Task: estimate the ML-r²SCAN result for the BeCu<sub>3</sub>NaSi<sub>2</sub>SeS<sub>6</sub> (010) surface (space group Cc).
Answer: ionization energy 4.90 eV

Q: What does ML-HSE06 give for Sm<sub>5</sub>Gd<sub>3</sub>O<sub>12</sub> (space group P1) (remark: 4f levels left out)?
A: The estimated band gap is 5.24 eV.

Task: estimate the ML-r²SCAN result for Li3Co7P4 (space group C2/m).
Answer: phonon-limited resistivity at 300 K 62 μΩ cm

Q: What does ML-r2SCAN+rVV10 give for PaScSe<sub>4</sub> (space group C2/m)?
A: The bulk modulus is 31.0 GPa.

Task: estimate the ML-HSE06 result for amorphous As25Sb19Ga12S44 (remark: a learned potential made the glass).
Answer: estimated gap without tail states 1.90 eV

Q: What does ML-r2SCAN+rVV10 give for Ta<sub>2</sub>UOS<sub>6</sub>Cl<sub>6</sub> (space group P-1)?
A: The shear modulus is 10.8 GPa.

Task: estimate the ML-r²SCAN result for amorphous Ge21As54Te16S9 (remark: a learned potential made the glass).
Answer: static dielectric constant 17.8

Q: What does ML-r2SCAN with hybrid band edges give for the GaN/Nb<sub>2</sub>Hf<sub>2</sub>O<sub>9</sub> interface (remark: a learned potential made the glass; this method failed a lab check)?
A: The electron barrier is 1.05 eV.

Q: What does ML-r²SCAN give for SnIn<sub>2</sub>Li<sub>2</sub>Se<sub>6</sub> (space group Cc)?
A: The electronic permittivity by r2SCAN is 5.69.

Q: What does ML-r²SCAN give for LaPuO2I2 (space group P4mm) (temperature: 300)?
A: The mean lattice thermal conductivity with one isotope of each element at 300 K by the Boltzmann equation in r2SCAN is 3.11 W/(m K).

Task: estimate the ML-r²SCAN result for Cr in hcp Co at 650 K.
Answer: free energy of segregation to grain boundaries -0.17 eV

Q: What does ML-r²SCAN give for Ti<sub>4</sub>Li<sub>3</sub>F<sub>19</sub> (space group P-1)?
A: The hole mass is 22.8 m_e.

Q: What does ML-r2SCAN with hybrid band edges give for the Si/Si<sub>0.6</sub>La<sub>0.4</sub>O<sub>1.8</sub> interface (remark: a learned potential made the glass; this method failed a lab check)?
A: The electron barrier is 2.47 eV.

Task: estimate the ML-r2SCAN+rVV10 with HSE06 band edges result for the Al (001)/CaO (110) interface.
Answer: electron barrier 1.25 eV

Task: estimate the ML-r²SCAN result for GaZr2Pt (space group P4/mmm).
Answer: shear modulus 39.8 GPa

Task: estimate the ML-r²SCAN result for a-Si<sub>20.3</sub>Sc<sub>10.5</sub>Sr<sub>9.7</sub>O<sub>46.4</sub>N<sub>13.1</sub> (remark: a learned potential made the glass).
Answer: formation energy -2.81 eV/atom

Task: estimate the ML-r²SCAN result for Rb2Zr(IO3)6 (space group Pm) (at 300 K).
Answer: isotopically pure lattice thermal conductivity 0.88 W/(m K)

Q: What does ML-r2SCAN with HSE06 band edges give for vanadium replacing Cu in copper selenophosphate (Cu<sub>3</sub>PSe<sub>4</sub>) (space group I-42m) (at the allowed chemical potentials that minimize its formation energy) (remark: further charges may be stable)?
A: The formation energy with Fermi level in mid gap is 2.06 eV.

Q: What does ML-r2SCAN+rVV10 give for amorphous silicon-carbon-oxygen-hydrogen (59 at.% Si, 16 at.% C, 9 at.% O and 16 at.% H, mass density 2.449 g cm⁻³) (remark: a learned potential made the glass)?
A: The formation energy is -0.19 eV/atom.

Q: What does ML-r2SCAN+rVV10 give for Li2Pt(SH)6 (space group P-3)?
A: The estimated band gap is 2.03 eV.

Q: What does ML-r²SCAN give for the V<sub>8</sub>Ge (100) surface (space group I4/mmm)?
A: The surface energy is 2.47 J/m2.

Q: What does ML-r2SCAN+rVV10 give for a two-layer MgTe<sub>2</sub> slab (remark: this method failed a lab check)?
A: The work of separation is 0.294 J/m².

Task: estimate the ML-r2SCAN+rVV10 with HSE06 band edges result for cubic NdS (100) on a cubic MgO (100) substrate (remark: this method failed a lab check; 4f levels left out).
Answer: electron barrier 2.19 eV

Q: What does an ML model of the study of a defect (r2SCAN, against HSE06's band edges) give for O<sub>N</sub> in zinc silicon nitride (ZnSiN<sub>2</sub>) (space group Pna2<sub>1</sub>) (remark: further charges may be stable)?
A: The defect's formation energy in mid-gap, under the growth that favours it is 0.51 eV.

Q: What does ML-r²SCAN give for c-BN (110) contacted by Mo<sub>3</sub>Si?
A: The interface energy is 3.97 J/m².

Task: estimate the ML-r²SCAN result for Ag2PtGa (space group Fm-3m).
Answer: bulk modulus 139 GPa

Q: What does ML-HSE06 give for the Ba<sub>2</sub>PAt (100) surface (space group I4<sub>1</sub>/a) (from the bulk band edges)?
A: The ionization energy is 3.75 eV.

Task: estimate the ML-r2SCAN+rVV10 result for the GdCsSb<sub>2</sub>TeSe<sub>4</sub> (3-1-21) surface (space group R3).
Answer: ionization energy 4.72 eV

Task: estimate the ML-HSE06 with spin–orbit coupling result for the AlSb<sub>0.25</sub>As<sub>0.75</sub>/Ga<sub>0.6875</sub>In<sub>0.3125</sub>As heterojunction, (110) orientation, at the in-plane lattice constant of InP (remark: this method failed a lab check).
Answer: hole barrier from the first layer into the second -0.23 eV

Task: estimate the ML-r²SCAN result for the (11-21) surface of LaRh4Bi (space group P-6m2).
Answer: work function 4.04 eV

Q: What does ML-r²SCAN give for Sr4TeH7IrPt (space group C2/c)?
A: The hole mass is 1.65 m_e.

Q: What does ML-r2SCAN+rVV10 give for cubic LiZnN (110) with a tetragonal NbPd<sub>3</sub> (112) overlayer (remark: this method failed a lab check)?
A: The work of separation is 2.53 J/m².